Estimates for ideal, clean interfaces

formula & method & interface separation energy [J m⁻²] \\
\hline
AlF$_{3}$(10$\bar{1}$1) with a TiO$_{2}$(100) (P4$_{2}$/mnm) overlayer & ML-estimated r2SCAN+rVV10 & 1.2 \\